# A fitted model's guesses for real and hypothetical materials (not calculations)

ML-r2SCAN shifted to the HSE06 gap run on K₇LaCr₇O₂₁F₁₀ [Cc, #9] finished: n(589 nm) = 1.85
ML-r2SCAN+rVV10 run on yttrium chromite (100) [Pnma] on a tin dioxide (101) [P4₂/mnm] substrate finished: minimum interfacial distance = 1.99 Å
ML-r²SCAN run on YRh₂Sb₂ [P4/nmm, #129] finished: solar absorptance of an opaque sample = 47.2 %
ML-r2SCAN+U run on NbCaO₃ [P-1, #2], at a temperature of 300 K finished: Γ_4ph as a percentage of Γ_total for heat-carrying phonons = 6.9